Output of a DFT surrogate for real and hypothetical materials:

crystal, space group, functional, result
BaCu6As4, No. 139, ML-r²SCAN, ρ·λ 15 ×10⁻¹⁶ Ω m²
Sc3GaNi2N3, No. 166, ML-r²SCAN, plasma frequency along the direction where it is highest 3.8 eV